P-3m1 La2O2S(01-11) on F-43m GaP(110); ML-r²SCAN+rVV10 (remark: this method failed a lab check); ideal work of separation: 0.8 J/m²